# Predictions of a model fitted to DFT for possibly hypothetical materials (not first-principles results)

With ML-r2SCAN+rVV10, we obtain for a (01-13)-oriented surface of trigonal Y$_{2}$Er$_{2}$Ga$_{2}$CuAu [P3m1, no. 156] an E$_{surf}$ of 1.42 J m-2.